{"formula": "monoclinic BaNa₆Mn₅P₈O₃₀", "sg": "P2₁", "xc": "ML-r2SCAN+U", "remark": "without LO-TO splitting", "top zone-centre optical mode [cm⁻¹]": 1209}
{"formula": "Zn2GaTaN4", "sg": "Pmn21", "xc": "ML-r2SCAN", "remark": "without LO-TO splitting", "top zone-centre optical mode [cm⁻¹]": 821}
{"formula": "AlWO5", "sg": "P-3", "xc": "ML-r2SCAN", "remark": "without LO-TO splitting", "top zone-centre optical mode [cm⁻¹]": 1016}
{"formula": "MnTeO3", "sg": "P21/c", "xc": "ML-r2SCAN+rVV10", "remark": "without LO-TO splitting", "top zone-centre optical mode [cm⁻¹]": 759}
{"formula": "triclinic Sn₂ZnWO₆", "sg": "P1̄", "xc": "ML-r2SCAN+U", "remark": "without LO-TO splitting", "top zone-centre optical mode [cm⁻¹]": 848}
{"formula": "orthorhombic ZnSb₂O₆", "sg": "Pbcn", "xc": "ML-HSE06", "remark": "without LO-TO splitting", "top zone-centre optical mode [cm⁻¹]": 804}
{"formula": "triclinic Mo₃TeO₁₂", "sg": "P1", "xc": "ML-r2SCAN+U", "remark": "without LO-TO splitting", "top zone-centre optical mode [cm⁻¹]": 1011}
{"formula": "monoclinic Cs₇Be₇BO₁₂", "sg": "P2₁/c", "xc": "ML-r2SCAN", "remark": "without LO-TO splitting", "top zone-centre optical mode [cm⁻¹]": 1319}
{"formula": "rhombohedral BaSrYSbO₆", "sg": "R3", "xc": "ML-r2SCAN", "remark": "without LO-TO splitting", "top zone-centre optical mode [cm⁻¹]": 756}
{"formula": "monoclinic SrNbF₇", "sg": "P2₁/m", "xc": "ML-r2SCAN", "remark": "without LO-TO splitting", "top zone-centre optical mode [cm⁻¹]": 665}
{"formula": "Tm4Lu2I3Br15", "sg": "R3m", "xc": "ML-r2SCAN+rVV10", "remark": "without LO-TO splitting", "top zone-centre optical mode [cm⁻¹]": 213}
{"formula": "orthorhombic MoCoB", "sg": "Pnma", "xc": "ML-r2SCAN", "remark": "without LO-TO splitting", "top zone-centre optical mode [cm⁻¹]": 596}